Neural-network predictions for possibly hypothetical materials (not calculations):

Crystal & Space group & System & Functional & Remark & Transition level ε(1+/0) measured from the VBM [eV] \\
\hline
MgCa$_7$S$_8$ & F-43m, #216 & antisite calcium on the sulfur sublattice & ML-hybrid DFT (HSE06) & further charges may be stable & 3.4 \\
Hf$_3$ZrO$_8$ & P1, #1 & iron replacing hafnium & ML-r2SCAN with HSE06 band edges & further charges may be stable & 1.0 \\
Ag2CdSnSe3S & Cm & Tb on Cd's site & ML-DD-RSH-CAM & further charges may be stable; 4f levels left out & 1.1 \\
Na$_4$YIn$_3$P$_{10}$ & C2, #5 & interstitial phosphorus & ML-hybrid DFT (HSE06) & further charges may be stable & 0.8 \\
Be$_2$VN$_3$ & Cmc2$_1$, #36 & interstitial nitrogen & ML-hybrid DFT (HSE06) & further charges may be stable & 1.4 \\
Sr23CuNb4O32 & Cm & F on O's site & ML-r2SCAN with HSE06 band edges & further charges may be stable & 1.2 \\
CuGeAsS & R3m, #160 & bromine replacing sulfur & ML-r2SCAN with HSE06 band edges & further charges may be stable & 0.4 \\
matlockite-type neodymium oxychloride & - & nitrogen replacing oxygen & ML-r2SCAN with HSE06 band edges & further charges may be stable; 4f levels left out & 2.0 \\
KBaYSi2O7 & P21/c & Pr on Y's site & ML-r2SCAN with HSE06 band edges & further charges may be stable; 4f levels left out & 0.8 \\
KZnAlAs$_2$ & P3m1, #156 & selenium replacing arsenic & ML-hybrid DFT (HSE06) & further charges may be stable & 1.3 \\
Ba$_5$Sb$_4$ & Cmce, #64 & hydrogen at an interstitial site & ML-r2SCAN+rVV10 with HSE06 band edges & further charges may be stable & 0.3 \\
MgZn$_2$O$_3$ & Imm2, #44 & gallium replacing zinc & ML-hybrid DFT (HSE06) & further charges may be stable & 3.2 \\